Formula; Symmetry; Method; Result
AgTcO4; I41/a; ML-r2SCAN; CBM effective mass 1.42 m0
HfRhPtNi; I-4m2; ML-r2SCAN; shear modulus 96 GPa